Learned estimates of DFT results for possibly hypothetical materials:

crystal  symmetry  case  method  remark  result
Na9SrSn3Ge2Ir  Cmcm  -  ML-r²SCAN  -  cohesive energy with spin-orbit coupling 2.5 eV/atom
Sn<sub>2</sub>AgPtLa  I-4m2  -  ML-r²SCAN  -  interband ε2 (1.5 eV) 14
Cd<sub>3</sub>MgS<sub>4</sub>  P-43m  -  ML-r²SCAN+rVV10  -  zero point energy 36 meV/atom
Fe<sub>6</sub>Ga<sub>3</sub>MgGe<sub>2</sub>  P3m1  -  ML-r²SCAN  -  wavelength (dip in reflectance) 483 nm
MgLaKTe<sub>3</sub>  Cmcm  -  ML-r²SCAN  -  r2SCAN gap without the coupling 2.2 eV
Na8SnSb4  Fd-3m  -  ML-r²SCAN+rVV10  -  Young's modulus 28 GPa
C<sub>12</sub>H<sub>8</sub>CuIN<sub>2</sub>  P-1  -  ML-r²SCAN+rVV10  -  predicted least direct gap with spin-orbit coupling 1.1 eV
ZrSr<sub>7</sub>As<sub>6</sub>  Pbcn  Li<sub>Sr</sub> defect  ML-HSE06  further charges may be stable  transition level below conduction band (0/-1) 1.4 eV
WYC<sub>2</sub>  Pnma  -  ML-r²SCAN  -  absorption of a small sphere in water (400 to 700 nm) 14 μm²/μm³
Au<sub>4</sub>CuCoSc<sub>2</sub>  Amm2  -  ML-r²SCAN  -  daylight through a 10 nm film 23 %
Fe<sub>9</sub>Ta<sub>2</sub>Tm<sub>2</sub>B<sub>3</sub>O<sub>22</sub>  P3m1  -  ML-r²SCAN+U  -  Debye temperature of the mean phonon frequency 777 K
SrTaO3  Pnma  -  ML-r²SCAN  -  rms Fermi velocity 6.9 ×10⁵ m/s